Estimates from a network trained on simulations for real and hypothetical materials (not first-principles results):

## interface of β-(InxGa1−x)2O3 (x = 0.125) with β-AlxIn1−xGaO3 (x = 0.5), (−201) orientation, at the in-plane lattice constant of β-Al1.5Ga0.5O3
an ML model of a dielectric-dependent hybrid+SOC results
remark: this method failed a lab check
hole barrier from the first layer into the second: -0.29 eV

## interface of β-(AlxGa1−x)2O3 (x = 0.25) with β-AlxIn1−xGaO3 (x = 0.75), (010) orientation, at the in-plane lattice constant of β-Al0.5In0.5GaO3
an ML model of a dielectric-dependent hybrid+SOC results
remark: this method failed a lab check
hole barrier from the first layer into the second: 0.08 eV

## interface of KxNa1−xNbO3 (x = 0.5) with LaScO3, (001) orientation, at the in-plane lattice constant of Sr0.5Pb0.5Hf0.75Sn0.25O3
an ML model of a dielectric-dependent hybrid+SOC results
remark: this method failed a lab check
hole barrier from the first layer into the second: 0.33 eV

## interface of YInO3 with PbSnO3, (001) orientation, at the in-plane lattice constant of K0.5Ag0.5NbO3
an ML model of a dielectric-dependent hybrid+SOC results
remark: this method failed a lab check
hole barrier from the first layer into the second: -0.37 eV

## interface of PbZrxTi1−xO3 (x = 0.25) with PbTiO3, (001) orientation, at the in-plane lattice constant of La0.5Y0.5Ga0.25Sc0.75O3
an ML model of a dielectric-dependent hybrid+SOC results
remark: this method failed a lab check
hole barrier from the first layer into the second: -0.14 eV

## interface of NaTaxSb1−xO3 (x = 0.75) with SrSnO3, (001) orientation, at the in-plane lattice constant of SrTiO3
an ML model of a dielectric-dependent hybrid+SOC results
remark: this method failed a lab check
hole barrier from the first layer into the second: 0.17 eV

## interface of BaSnO3 with KNbO3, (001) orientation, at the in-plane lattice constant of KTa0.25Nb0.75O3
an ML model of a dielectric-dependent hybrid+SOC results
remark: this method failed a lab check
hole barrier from the first layer into the second: -0.53 eV

## BiGaO3/La0.5Y0.5Al0.5Sc0.5O3 on LaAl0.75Lu0.25O3(001)
an ML model of a dielectric-dependent hybrid+SOC results
remark: this method failed a lab check
hole barrier from the first layer into the second: 1.12 eV

## La0.5Bi0.5Ga0.75In0.25O3/KNbO3 on AgNbO3(001)
an ML model of a dielectric-dependent hybrid+SOC results
remark: this method failed a lab check
hole barrier from the first layer into the second: 0.74 eV

## interface of KNbO3 with BaxSr1−xTiO3 (x = 0.5), (001) orientation, at the in-plane lattice constant of NdScO3
an ML model of a dielectric-dependent hybrid+SOC results
remark: this method failed a lab check
hole barrier from the first layer into the second: -0.14 eV

## β-Al0.75Ga1.25O3/β-Al1.5In0.25Ga0.25O3 on β-Al1.25In0.25Ga0.5O3(001)
an ML model of a dielectric-dependent hybrid+SOC results
remark: this method failed a lab check
hole barrier from the first layer into the second: 0.22 eV

## interface of KxAg1−xTaO3 (x = 0.5) with PbGeO3, (001) orientation, at the in-plane lattice constant of AgNbO3
an ML model of a dielectric-dependent hybrid+SOC results
remark: this method failed a lab check
hole barrier from the first layer into the second: -0.59 eV

## interface of β-Al1.25In0.25Ga0.5O3 with β-AlxIn1−xGaO3 (x = 0.75), (010) orientation, at the in-plane lattice constant of β-Al0.75In0.25GaO3
an ML model of a dielectric-dependent hybrid+SOC results
remark: this method failed a lab check
hole barrier from the first layer into the second: -0.17 eV

## interface of SrHfxGe1−xO3 (x = 0.5) with LaYO3, (001) orientation, at the in-plane lattice constant of La0.5Bi0.5AlO3
an ML model of a dielectric-dependent hybrid+SOC results
remark: this method failed a lab check
hole barrier from the first layer into the second: -0.63 eV

## interface of BaxPb1−xHfO3 (x = 0.5) with SrGeO3, (001) orientation, at the in-plane lattice constant of KTaO3
an ML model of a dielectric-dependent hybrid+SOC results
remark: this method failed a lab check
hole barrier from the first layer into the second: 0.43 eV

## interface of BaTiO3 with NaTaO3, (001) orientation, at the in-plane lattice constant of SrSnO3
an ML model of a dielectric-dependent hybrid+SOC results
remark: this method failed a lab check
hole barrier from the first layer into the second: 0.35 eV

## β-Al0.25In0.25Ga1.5O3/β-Al1.25Ga0.75O3 on β-Al0.75Ga1.25O3(010)
an ML model of a dielectric-dependent hybrid+SOC results
remark: this method failed a lab check
hole barrier from the first layer into the second: 0.11 eV

## interface of β-Al1.5In0.25Ga0.25O3 with β-Al1.25In0.25Ga0.5O3, (010) orientation, at the in-plane lattice constant of β-AlGaO3
an ML model of a dielectric-dependent hybrid+SOC results
remark: this method failed a lab check
hole barrier from the first layer into the second: -0.06 eV

## SrHfO3/KNbO3 on NdScO3(001)
an ML model of a dielectric-dependent hybrid+SOC results
remark: this method failed a lab check
hole barrier from the first layer into the second: -0.51 eV

## interface of NaTaO3 with BaxPb1−xTiO3 (x = 0.5), (001) orientation, at the in-plane lattice constant of SrTiO3
an ML model of a dielectric-dependent hybrid+SOC results
remark: this method failed a lab check
hole barrier from the first layer into the second: -1.36 eV

## β-Al0.5In0.25Ga1.25O3/β-Al1.5Ga0.5O3 on β-Ga2O3(001)
an ML model of a dielectric-dependent hybrid+SOC results
remark: this method failed a lab check
hole barrier from the first layer into the second: 0.34 eV

## interface of KTaO3 with PbZrxTi1−xO3 (x = 0.75), (001) orientation, at the in-plane lattice constant of Ba0.5Ca0.5SnO3
an ML model of a dielectric-dependent hybrid+SOC results
remark: this method failed a lab check
hole barrier from the first layer into the second: -0.93 eV

## KNbO3/Ba0.5Pb0.5HfO3 on SrTiO3(001)
an ML model of a dielectric-dependent hybrid+SOC results
remark: this method failed a lab check
hole barrier from the first layer into the second: -0.74 eV

## interface of β-AlGaO3 with β-Al0.5In0.25Ga1.25O3, (001) orientation, at the in-plane lattice constant of β-Ga2O3
an ML model of a dielectric-dependent hybrid+SOC results
remark: this method failed a lab check
hole barrier from the first layer into the second: -0.16 eV

## interface of KxAg1−xNbO3 (x = 0.5) with PbZrxSn1−xO3 (x = 0.75), (001) orientation, at the in-plane lattice constant of SrTiO3
an ML model of a dielectric-dependent hybrid+SOC results
remark: this method failed a lab check
hole barrier from the first layer into the second: -0.37 eV

## interface of NaSbO3 with CaSnO3, (001) orientation, at the in-plane lattice constant of SrTiO3
an ML model of a dielectric-dependent hybrid+SOC results
remark: this method failed a lab check
hole barrier from the first layer into the second: -0.11 eV

## interface of β-(InxGa1−x)2O3 (x = 0.125) with β-Al0.25In0.5Ga1.25O3, (001) orientation, at the in-plane lattice constant of β-Al0.5Ga1.5O3
an ML model of a dielectric-dependent hybrid+SOC results
remark: this method failed a lab check
hole barrier from the first layer into the second: -0.20 eV

## interface of La0.5Y0.5Al0.25Sc0.75O3 with LaGaO3, (001) orientation, at the in-plane lattice constant of LaAl0.75Y0.25O3
an ML model of a dielectric-dependent hybrid+SOC results
remark: this method failed a lab check
hole barrier from the first layer into the second: 0.10 eV

## interface of SrHfxTi1−xO3 (x = 0.5) with SrZrxSn1−xO3 (x = 0.5), (001) orientation, at the in-plane lattice constant of SrTiO3
an ML model of a dielectric-dependent hybrid+SOC results
remark: this method failed a lab check
hole barrier from the first layer into the second: 0.54 eV

## interface of SrHfO3 with AgTaO3, (001) orientation, at the in-plane lattice constant of SrHf0.25Ti0.75O3
an ML model of a dielectric-dependent hybrid+SOC results
remark: this method failed a lab check
hole barrier from the first layer into the second: -1.00 eV

## interface of KxNa1−xNbO3 (x = 0.5) with PbTiO3, (001) orientation, at the in-plane lattice constant of SrZr0.25Ti0.75O3
an ML model of a dielectric-dependent hybrid+SOC results
remark: this method failed a lab check
hole barrier from the first layer into the second: -1.07 eV

## PbZr0.25Ti0.75O3/SrSnO3 on SrHfO3(001)
an ML model of a dielectric-dependent hybrid+SOC results
remark: this method failed a lab check
hole barrier from the first layer into the second: 1.56 eV